orthorhombic Cs$_2$Te$_3$ (Cmc2$_1$, #36), iodine-on-tellurium substitution
functional: ML-HSE06
remark: further charges may be stable
transition level above valence band (+1/0): 0.71 eV

monoclinic K$_3$Mn(CO$_3$)(PO$_4$) (P2$_1$/m, #11)
functional: ML-r²SCAN+U
remark: without LO-TO splitting
highest zone-center phonon frequency: 1511 cm⁻¹

glassy Sn$_{17.8}$Ga$_{13.3}$Ta$_{3.8}$O$_{65.1}$
functional: ML-r²SCAN
remark: a learned potential made the glass
static dielectric constant: 14.0

rhombohedral N (R$\bar{3}$m, #166), neutral monovacancy, under nitrogen-rich conditions
functional: ML-r²SCAN+rVV10
formation energy: 1.92 eV